Neural-network predictions for known or invented materials (not first-principles results)

At the ML-r2SCAN level, the (10-14) Zn<sub>3</sub>Li surface (#155) shows a work function φ of 3.8 eV. According to ML-r²SCAN+rVV10 with HSE06 band edges, Fm-3m Au(110) on P21/c NdSe2(100) (remark: this method failed a lab check; 4f levels left out) has an electron injection barrier of -0.1 eV. According to ML-r²SCAN+rVV10 with HSE06 band edges, YP(100) on cubic ZnS(100) (remark: this method failed a lab check) has an electron injection barrier of 2.0 eV. At the ML-HSE06 level, a substitutional Zr impurity at the Sc site (Zr<sub>Sc</sub>) in Al<sub>2</sub>Sc<sub>4</sub>O<sub>9</sub> (#165) (remark: further charges may be stable) shows a (+1/0) thermodynamic transition level above the valence band edge of 5.5 eV. At the ML-r2SCAN level, non-crystalline Si<sub>0.85</sub>Ti<sub>0.15</sub>O<sub>2</sub> (remark: a learned potential made the glass) shows a predicted bandgap energy with band tails included of 3.9 eV. According to ML-r²SCAN with hybrid band edges, a-LaO<sub>1.29</sub>N<sub>0.14</sub> deposited on Ge (remark: a learned potential made the glass; this method failed a lab check) has a conduction band discontinuity (La<sub>1</sub>O<sub>1.29</sub>N<sub>0.14</sub> relative to Ge) of 2.1 eV. At the ML-r²SCAN+rVV10 level, bilayer MgSe (remark: this method failed a lab check) shows a separation work of 0.26 J m⁻². According to ML-r²SCAN+rVV10 with HSE06 band edges, the SrN<sub>2</sub>O<sub>6</sub>(110)/trigonal SiO<sub>2</sub>(01-11) interface, lattice match 3 has a valence-band edge of SrN<sub>2</sub>O<sub>6</sub> above that of SiO<sub>2</sub> of 0.0 eV. According to ML-HSE06 on a learned potential's paths, Cd migration by the interstitial mechanism in CdLa2B10O19 (C2) (charge: 2, path: the easiest) has an E<sub>mig</sub> of 1.0 eV. According to ML-r2SCAN, the (210) RbSiF<sub>3</sub> surface (#62) has an ionization energy of 5.4 eV. According to ML-r²SCAN+rVV10 with HSE06 band edges, a substitutional vanadium impurity at the Bi site in InBi<sub>7</sub>S<sub>12</sub> (#6) (remark: further charges may be stable) has a (0/−1) thermodynamic transition level above the valence band edge of 1.3 eV. According to ML-r²SCAN+rVV10 with HSE06 band edges, a substitutional F impurity at the S site (F<sub>S</sub>) in MoWS<sub>4</sub> (#35) (under the most favorable growth conditions for the defect) (remark: further charges may be stable) has a formation energy (E<sub>F</sub> = E<sub>g</sub>/2) of 1.5 eV. At the ML-HSE06+SOC level, the Al<sub>x</sub>Ga<sub>1−x</sub>P (x = 0.8125)–In<sub>x</sub>Al<sub>1−x</sub>P (x = 0.3125) heterointerface, coherently strained to (110)-oriented GaAs<sub>0.125</sub>P<sub>0.875</sub> (remark: this method failed a lab check) shows a valence-band edge of Al<sub>0.8125</sub>Ga<sub>0.1875</sub>P above that of In<sub>0.3125</sub>Al<sub>0.6875</sub>P of -0.3 eV. According to an ML model of a dielectric-dependent hybrid+SOC, the KTaO<sub>3</sub>–PbZrO<sub>3</sub> heterointerface, coherently strained to (001)-oriented SrTiO<sub>3</sub> (remark: this method failed a lab check) has a valence-band edge of KTaO<sub>3</sub> above that of PbZrO<sub>3</sub> of -1.1 eV. According to ML-r²SCAN+rVV10 with HSE06 band edges, the CaF<sub>2</sub>(111)/Ba<sub>2</sub>ZnN<sub>2</sub>(001) interface has a valence-band edge of CaF<sub>2</sub> above that of Ba<sub>2</sub>ZnN<sub>2</sub> of -7.2 eV. According to ML-r²SCAN+rVV10 with HSE06 band edges, interstitial Cl in TlLuTe2 (R-3m) (in the growth that favours it most) (remark: further charges may be stable) has a formation energy (E<sub>F</sub> = E<sub>g</sub>/2) of 1.3 eV. According to ML-r2SCAN, hexagonal MnC₆As (P6₃mc) has a high-frequency relative permittivity of 4.6. At the ML-r2SCAN level, BaY3Au4 (P4/mmm) shows a plasma energy of 4.6 eV. According to ML-r2SCAN, non-crystalline Ga<sub>0.61</sub>Ge<sub>0.18</sub>Y<sub>0.12</sub>Na<sub>0.09</sub>O<sub>1.5</sub> (remark: a learned potential made the glass) has a static dielectric constant of 11. At the ML-r²SCAN+U level, MnNa<sub>3</sub>F<sub>6</sub> (#14) shows a CBM effective mass of 23 m₀. At the ML-r²SCAN+rVV10 level, GaBiO<sub>2</sub> (#1) shows a formation energy per atom of -1.5 eV atom⁻¹. According to ML-HSEsol, MgB<sub>2</sub>C<sub>2</sub> (#137) has a predicted band gap of 1.6 eV. According to ML-r²SCAN+rVV10, the (210) Pb<sub>7</sub>TiMg<sub>7</sub>Sr<sub>14</sub>O<sub>8</sub> surface (#221) has a work function φ of 2.8 eV. According to ML-r2SCAN, Hf24Ti24FeNi7Sb16 (P-62m) has a rigidity modulus of 71 GPa. At the ML-r²SCAN+U level, Cr4Ag3I4F8 (I4/mmm) shows a formation energy per atom of -1.8 eV atom⁻¹. According to ML-r²SCAN+rVV10, NbMg<sub>3</sub>Sb<sub>3</sub>OF<sub>18</sub> (#2) has a formation energy per atom of -3.1 eV atom⁻¹. According to ML-r²SCAN+rVV10, a SnS<sub>2</sub>(0001)/MgO(100) junction (remark: this method failed a lab check) has an interface separation energy of 0.3 J m⁻². At the ML-r²SCAN, from the Fermi surface level, Sn<sub>2</sub>GaPd<sub>3</sub> (#63) shows a mean free-carrier plasma frequency ω<sub>pl</sub> of 5.9 eV. At the ML-HSE06 level, SnKTe<sub>2</sub> (#160) shows a predicted band gap of 0.0 eV. At the ML-r2SCAN level, a crystalline ZrC gate on a-Al<sub>2</sub>O<sub>3</sub> (remark: a learned potential made the glass; this method failed a lab check) shows a metal gate effective work function of 4.3 eV. At the ML-r2SCAN level, Co<sub>4</sub>FeTi<sub>5</sub> (#123) shows a plasma energy of 4.0 eV. According to ML-r²SCAN with HSE06 band edges, a substitutional C impurity at the O site (C<sub>O</sub>) in HfCaO<sub>3</sub> (#148) (remark: further charges may be stable) has a (0/−1) thermodynamic transition level above the valence band edge of 3.5 eV.